Surrogate-model predictions

trigonal TiTe2(0001) on top of MAX-phase V2GaC(0001); ML-predicted r2SCAN+rVV10; work of separation: 2.12 J/m²
Pm-3m TiRu(111) on I4/mcm Pt3Ge(101); ML-predicted r2SCAN+rVV10; work of separation: 4.58 J/m²
P63/mmc Ti(0001) on P63/mcm Zr5Si3(10-10); ML-predicted r2SCAN+rVV10; work of separation: 4.16 J/m²
rutile RuO2(100) on top of cubic InSb(100); ML-predicted r2SCAN+rVV10 (remark: this method failed a lab check: work of separation); work of separation: 1.31 J/m²
Cu3Au(111) deposited on C40-structured TaSi2(0001); ML-predicted r2SCAN+rVV10 (remark: this method has passed no lab check, and failed one on pairs that react); work of separation: 3.4 J/m²
cubic CsHgF3(100) on top of tetragonal MgH2(100); ML-predicted r2SCAN+rVV10; work of separation: 2.01 J/m²
β-WP2(021) on top of hexagonal Zr(0001); ML-predicted r2SCAN+rVV10; work of separation: 4.43 J/m²
Im-3m Nb(110) on P63/mmc LaSeF(10-12); ML-predicted r2SCAN+rVV10 (remark: this method failed a lab check: work of separation); work of separation: 1.79 J/m²